Cs$_3$BiF$_7$ (Cm)
functional: ML-r²SCAN
remark: without LO-TO splitting
highest optical phonon frequency at Γ: 462 cm^-1

Gd$_2$CoTeO$_6$ (P2$_1$/c)
functional: ML-r²SCAN+U
remark: without LO-TO splitting
highest optical phonon frequency at Γ: 650 cm^-1

Tb$_3$Tm$_9$Ta$_3$NbO$_{28}$ (C2)
functional: ML-r²SCAN
remark: without LO-TO splitting
highest optical phonon frequency at Γ: 798 cm^-1

LiCd$_2$AlS$_4$ (P2$_1$)
functional: ML-r²SCAN+rVV10
remark: without LO-TO splitting
highest optical phonon frequency at Γ: 460 cm^-1

Ba3SiSO4 (C2/c)
functional: ML-r²SCAN
remark: without LO-TO splitting
highest optical phonon frequency at Γ: 902 cm^-1

CuScP$_2$Se$_6$ (C2)
functional: ML-r²SCAN+rVV10
remark: without LO-TO splitting
highest optical phonon frequency at Γ: 472 cm^-1

K$_3$MgCd$_2$In$_3$Br$_{18}$ (P$\bar{3}$1c)
functional: ML-r²SCAN+rVV10
remark: without LO-TO splitting
highest optical phonon frequency at Γ: 250 cm^-1

Be$_3$CdTe$_2$Se$_2$ (I4mm)
functional: ML-r²SCAN+rVV10
remark: without LO-TO splitting
highest optical phonon frequency at Γ: 542 cm^-1

CaSO$_4$ (I$\bar{4}$)
functional: ML-r²SCAN
remark: without LO-TO splitting
highest optical phonon frequency at Γ: 1135 cm^-1

MgCo$_2$SbO$_6$ (R3)
functional: ML-r²SCAN+U
remark: without LO-TO splitting
highest optical phonon frequency at Γ: 683 cm^-1

IrSeF (P3m1)
functional: ML-r²SCAN+rVV10
remark: without LO-TO splitting
highest optical phonon frequency at Γ: 358 cm^-1

Sr2CdPN (Pc)
functional: ML-r²SCAN
remark: without LO-TO splitting
highest optical phonon frequency at Γ: 472 cm^-1

Gd$_4$Y$_4$Po$_4$SeSN$_4$ (P2$_1$/c)
functional: ML-r²SCAN
remark: without LO-TO splitting
highest optical phonon frequency at Γ: 602 cm^-1

Si$_2$Ag$_4$GeTe$_5$Se$_3$ (C2/c)
functional: ML-r²SCAN
remark: without LO-TO splitting
highest optical phonon frequency at Γ: 419 cm^-1

K$_4$Sb$_3$AsAu$_4$Se$_{12}$ (C2/m)
functional: ML-r²SCAN+rVV10
remark: without LO-TO splitting
highest optical phonon frequency at Γ: 260 cm^-1

Dy2NiSb4 (P-4m2)
functional: ML-r²SCAN+rVV10
remark: without LO-TO splitting
highest optical phonon frequency at Γ: 212 cm^-1

Ba2TeO5 (C2)
functional: ML-r²SCAN
remark: without LO-TO splitting
highest optical phonon frequency at Γ: 738 cm^-1

Mg$_6$MnAuO$_8$ (P4/mmm)
functional: ML-r²SCAN+U
remark: without LO-TO splitting
highest optical phonon frequency at Γ: 649 cm^-1

MgCrVS$_4$ (Imma)
functional: ML-r²SCANh
remark: without LO-TO splitting
highest optical phonon frequency at Γ: 397 cm^-1

CsBr$_3$ (Pnma)
functional: ML-r²SCAN+rVV10
remark: without LO-TO splitting
highest optical phonon frequency at Γ: 204 cm^-1

KAg$_2$Pb$_3$Ca$_3$In$_3$Se$_{12}$ (Imma)
functional: ML-r²SCAN
remark: without LO-TO splitting
highest optical phonon frequency at Γ: 223 cm^-1

Ni$_2$W$_3$O$_8$ (C2/c)
functional: ML-r²SCAN+U
remark: without LO-TO splitting
highest optical phonon frequency at Γ: 793 cm^-1

KPdF3 (Pm-3m)
functional: ML-r²SCAN
remark: without LO-TO splitting
highest optical phonon frequency at Γ: 436 cm^-1

SnMoO$_3$ (Pmna)
functional: ML-r²SCAN
remark: without LO-TO splitting
highest optical phonon frequency at Γ: 744 cm^-1

Li$_2$CaPuF$_8$ (I$\bar{4}$)
functional: ML-r²SCAN
remark: without LO-TO splitting
highest optical phonon frequency at Γ: 524 cm^-1

Ag$_2$Ti$_6$O$_{13}$ (C2/m)
functional: ML-r²SCANh
remark: without LO-TO splitting
highest optical phonon frequency at Γ: 897 cm^-1

Ge$_2$As$_4$Se$_9$S$_3$ (C2/c)
functional: ML-r²SCAN+rVV10
remark: without LO-TO splitting
highest optical phonon frequency at Γ: 376 cm^-1

Al$_7$AuO$_{12}$ (Ia$\bar{3}$)
functional: ML-r²SCANh
remark: without LO-TO splitting
highest optical phonon frequency at Γ: 812 cm^-1

CsPbScF$_6$ (P3)
functional: ML-PBE0
remark: without LO-TO splitting
highest optical phonon frequency at Γ: 506 cm^-1

TiP$_2$Se$_6$ (Fdd2)
functional: ML-r²SCAN+rVV10
remark: without LO-TO splitting
highest optical phonon frequency at Γ: 512 cm^-1

Al$_4$GeO$_8$ (C2/m)
functional: ML-HSE
remark: without LO-TO splitting
highest optical phonon frequency at Γ: 920 cm^-1

Cd2Pd4Se2SBr6 (P-1)
functional: ML-r²SCAN+rVV10
remark: without LO-TO splitting
highest optical phonon frequency at Γ: 351 cm^-1